| Formula | Space group | Theory | Estimated VBM–CBM gap [eV] |
|---|---|---|---|
| Ni$_2$InP$_3$ | P1 | ML-DFT-r2SCAN | 0.00 |
| Ac$_3$O$_2$TeSCl | I4mm | ML-DFT-r2SCAN | 2.23 |
| C4O16B2N2 | P-1 | ML-r²SCAN+rVV10 | 3.20 |
| Cs2RbCu9S6 | P21 | ML-r²SCAN+rVV10 | 1.01 |